Machine-learning estimates for possibly hypothetical materials (not simulated directly):

orthorhombic BaInGa6BS13 in Pna21 by ML-DFT (r2SCAN) -> estimated SOC-corrected minimum direct gap 2.86 eV
LiPa3O8 in I4/mmm by ML-hybrid DFT (HSE06) -> estimated SOC-corrected minimum direct gap 4.25 eV
C10H22PSn in P-1 by ML-r2SCAN+rVV10 -> estimated SOC-corrected minimum direct gap 3.55 eV
orthorhombic AcCrFeH9 in I222 by ML-hybrid DFT (HSE06) -> estimated SOC-corrected minimum direct gap 3.25 eV